ML estimates for real and hypothetical materials (not calculations)

an ML model of a learned potential run on a-Si6As45Te15Se34 (at.%) finished: density ρ = 4.37 g cm⁻³
an ML model of a learned potential run on a-Si0.5Sc0.4La0.1O1.524N0.151 finished: density ρ = 3.42 g cm⁻³
an ML model of a learned potential run on a-Si0.46Y0.42Sc0.12O1.216N0.343 finished: density ρ = 3.97 g cm⁻³
an ML model of a learned potential run on amorphous Ce76Si24 oxynitride with 40% N finished: density ρ = 4.51 g cm⁻³
an ML model of a learned potential run on a-Si20Se51S29 (at.%) finished: density ρ = 2.85 g cm⁻³
an ML model of a learned potential run on a-Ge30Te29Se41 (at.%) finished: density ρ = 4.58 g cm⁻³
an ML model of a learned potential run on a-Ga49Si17Se34 (at.%) finished: density ρ = 4.40 g cm⁻³
an ML model of a learned potential run on a-Si0.5La0.5O0.93N0.546 finished: density ρ = 4.88 g cm⁻³
an ML model of a learned potential run on a-Y-Sr-O (cation ratio Y:Sr = 66:34) finished: density ρ = 4.57 g cm⁻³
an ML model of a learned potential run on a-Si0.66Mg0.34O0.973N0.458 finished: density ρ = 2.71 g cm⁻³
an ML model of a learned potential run on a-Ti0.69Ge0.31O1.063N0.624 finished: density ρ = 4.39 g cm⁻³
an ML model of a learned potential run on a-Ge21As33Se13S33 (at.%) finished: density ρ = 3.63 g cm⁻³